These calculated values have been blurred a little, so none is exact

compound & case & functional & remark & binding energy E_b for (Ge_Si–Va_Si)⁰ from Ge_Si⁰ + Va_Si⁰ (> 0 is attractive) [eV] \\
\hline
α-quartz silicon(IV) oxide & defect pair of a vacant Si site and a Ge dopant on a Si site & approximate HSE06 & Ge_Si–v_Si can rearrange into a lower defect & 0.85 \\